formula; symmetry; system; theory; result
Ag₃AlK₂Rb₄Sb₄; #194; temp. 300 K; ML-r²SCAN+rVV10; isotopically pure lattice thermal conductivity 0.73 W/mK
BaS₃U; #62; temp. 300 K; ML-r²SCAN+rVV10; isotopically pure lattice thermal conductivity 1.40 W/mK
OPtSe₆Y₄; #186; temp. 300 K; ML-r²SCAN; isotopically pure lattice thermal conductivity 0.65 W/mK
Ga₄P₂SeSn; #121; -; ML-r²SCAN+rVV10; Tr(κL)/3 of the isotopically pure material at 300 K (BTE, r2SCAN functional) 16.7 W/mK
Ge₂Te₃; #15; -; ML-r²SCAN; Tr(κL)/3 of the isotopically pure material at 300 K (BTE, r2SCAN functional) 0.54 W/mK
CaLaO₆SbSr; #7; -; ML-r²SCAN+rVV10; Tr(κL)/3 of the isotopically pure material at 300 K (BTE, r2SCAN functional) 3.05 W/mK
CdRb₂SnTe₄; #121; -; ML-r²SCAN; Tr(κL)/3 of the isotopically pure material at 300 K (BTE, r2SCAN functional) 0.92 W/mK
Ca₂Ge₄Mg₃Se₁₆Ti₂Tl₂; #122; temperature: 300; ML-r²SCAN; Tr(κL)/3 of the isotopically pure material at 300 K (BTE, r2SCAN functional) 0.35 W/mK
GeO₁₆Si₇; #152; -; ML-r²SCAN; Tr(κL)/3 of the isotopically pure material at 300 K (BTE, r2SCAN functional) 3.7 W/mK
Mg₅SeTe₄; #156; temp. 300 K; ML-r²SCAN+rVV10; isotopically pure lattice thermal conductivity 8.1 W/mK
CaO₆PtY₂; #14; temp. 300 K; ML-r²SCAN; isotopically pure lattice thermal conductivity 3.7 W/mK
NaNiP3O9; R3; at 300 K; ML-r²SCAN+U; isotopically pure lattice thermal conductivity 3.21 W/mK
CoPtF6; R-3; at 300 K; ML-r²SCAN+U; isotopically pure lattice thermal conductivity 9.7 W/mK
Na₄SiSn₂Te₁₁; #14; -; ML-r²SCAN+rVV10; Tr(κL)/3 of the isotopically pure material at 300 K (BTE, r2SCAN functional) 0.323 W/mK
Ag₂BeSiTe₄; #82; temp. 300 K; ML-r²SCAN+rVV10; isotopically pure lattice thermal conductivity 1.48 W/mK
HgSe₄Zn₃; #7; temperature: 300; ML-r²SCAN; Tr(κL)/3 of the isotopically pure material at 300 K (BTE, r2SCAN functional) 2.21 W/mK